Machine-learning estimates for possibly hypothetical materials:

CaSnO3/Ba0.5Ca0.5Zr0.25Hf0.75O3 heterostructure (substrate: Ba0.5Pb0.5TiO3(001)); an ML model of a dielectric-dependent hybrid with spin–orbit coupling (remark: this method failed a lab check); band offset VBM(CaSnO3) − VBM(Ba0.5Ca0.5Zr0.25Hf0.75O3): -0.29 eV
clinopyroxene CaFeSi2O6; ML-r2SCAN+U; direction-averaged coefficient of linear thermal expansion (CLTE) at 300 K: 9.1 ×10⁻⁶ K⁻¹
ScAl2N3 (Cmc2_1), neutral Al monovacancy, Al-rich; ML-r²SCAN; formation enthalpy: 8.87 eV
SbP3O9 (P-1); ML-r²SCAN; conduction-band effective mass: 1.95 mₑ
KCeSe2 (R-3m), neutral Se monovacancy, Se-rich; ML-r2SCAN+rVV10; formation enthalpy: 4.97 eV
amorphous Ta63La27Si10 oxide; ML-r²SCAN (remark: a learned potential made the glass); estimated Eg including tail states: 3.87 eV
β-tin tetraborate, In-on-Sn substitution; ML-r2SCAN with HSE06 band edges (remark: further charges may be stable); (-/0) CTL above the VBM: 2.19 eV
monolayer SnO on Pt(111); ML-r2SCAN+rVV10 with HSE06 band edges (remark: this method failed a lab check); Ec − EF at the interface: 1.79 eV
Al0.1875Ga0.8125As0.8125P0.1875/InxAl1−xAs (x = 0.125) heterostructure (substrate: GaAs(001)); ML-HSE06 with spin–orbit coupling (remark: this method failed a lab check); band offset VBM(Al0.1875Ga0.8125As0.8125P0.1875) − VBM(In0.125Al0.875As): 0.27 eV
amorphous Sn53Ga26In13Hf8 oxide; ML-r2SCAN+rVV10 (remark: a learned potential made the glass); Young's modulus: 129 GPa
V2NiRh9 (P4/mmm), V migration by the interstitial mechanism, path: the easiest; ML-r2SCAN on a learned potential's paths; migration energy ΔEm: 1.18 eV
TlLa2NpO8 (P2/m); ML-r2SCAN+rVV10; B0: 131 GPa
Rh (001)–andalusite-type Al2SiO5 (101) interface; ML-r2SCAN+rVV10 with HSE06 band edges; Ec − EF at the interface: 3.24 eV
monolayer phosphorene on Cd(0001); ML-r2SCAN+rVV10; work of separation without relaxation: 0.54 J m-2
In2SiAg4Ge2Te11 (Cc); ML-HSE06; electronic part of the relative permittivity (εel): 9.6
In2BrClF4 (P2/m); ML-r2SCAN+U+rVV10; rigidity modulus: 16.3 GPa
RbI2 (I4/mmm); ML-r2SCAN+rVV10; conduction-band effective mass: 0.64 mₑ
CuAu (101)–Ti-terminated 211 MAX-type Ti2AlC (0001) interface; ML-r2SCAN+rVV10 (remark: this method failed a lab check); reversible work per unit area to separate the interface into two free surfaces: 4.24 J m-2
LaLu2N3 (C2/m); ML-r²SCAN; formation energy from the elements: -1.82 eV/atom
GaN/In0.25Al0.3125Ga0.4375N heterostructure (substrate: Al0.5Ga0.5N(0001)); ML-HSE06 with spin–orbit coupling (remark: this method failed a lab check); band offset VBM(GaN) − VBM(In0.25Al0.3125Ga0.4375N): -0.07 eV
Ni2RuIr (I-4m2), (116) slab; ML-r²SCAN; surface energy γ: 2.51 J m-2
Rb2LiVF6 (Immm); ML-HSE06; estimated band gap: 3.65 eV
amorphous YCoB (atomic ratio Y:Co:B = 17:4:79); ML-r²SCAN (remark: a learned potential made the glass); formation energy per atom (E_form): -0.34 eV/atom
strontium molybdate (SrMoO4) (Pnma); ML-HSE06; estimated band gap: 5.71 eV